Note: every value here is a machine-learned estimate of the named method's result; none was calculated or measured. Some random noise has been added.

Result for a vanadium interstitial defect adjacent to substitutional Nb on the Si site in quartz (silica) (No. 154), estimated hybrid DFT (HSE06) level, association energy (energy released on pairing) for neutral pair from neutral constituents: 1.7 eV.
For the V_O–Br_O center in ferroelectric orthorhombic HfO2, the binding energy of the complex (energy cost of separating the pair) for neutral pair from neutral constituents expected from estimated hybrid DFT (HSE06) is 0.2 eV.
Using estimated hybrid DFT (HSE06), we find that the pair binding energy (neutral charge states, negative if unbound) for the nearest-neighbour configuration of an extra Au atom on the monolayer and substitutional La on the Mo site in single-layer molybdenum diselenide is 1.2 eV.
For a system consisting of a complex of N at an interstitial site and Cl on the Se site in zincblende zinc(II) selenide, the estimated hybrid DFT (HSE06) E_bind (energy cost of separating the pair) for neutral pair from neutral constituents is about 2.18 eV.
Note on N_{i}–F_{Te} in cubic ZnTe (zinc telluride) (#216): E_bind (neutral pair from neutral constituents, energy released on pairing) with estimated hybrid DFT (HSE06) is about 2.4 eV.
Within the estimated hybrid DFT (HSE06) approximation, the binding energy (positive if they attract) (between neutral defects) for the Ca-Cu pair (Ca_Ti–Cu_Ti) in tetragonal strontium titanium oxide (I4/mcm, #140) takes the value -0.23 eV.
For the binding energy (positive if they attract) (between neutral defects) of Nb on Si's site next to Te on C's site in 4H-SiC (P63mc), estimated hybrid DFT (HSE06) yields 1.20 eV.
If estimated hybrid DFT (HSE06) is used for a hydrogen-for-arsenic substitution neighboring an interstitial sodium atom in gallium monoarsenide (GaAs), the resulting Eb (neutral defects, positive = bound) is 1.5 eV.
Question: For a nearest-neighbor Pt<sub>Si</sub>–Se<sub>N</sub> pair in β-Si<sub>3</sub>N<sub>4</sub>, what is the pairing energy (neutral pair from neutral constituents, > 0 is attractive) in estimated hybrid DFT (HSE06)? Answer: 5.7 eV.
